Surrogate-model predictions

Within surrogate r2SCAN+rVV10, a Cr2AlC(10-10)/body-centered cubic W(110) stack is found to have a work of separation of 3.73 J m-2.
Within surrogate r2SCAN+rVV10, a SrTiO3(100)/SnTe(100) stack is found to have a work of separation of 0.58 J m-2.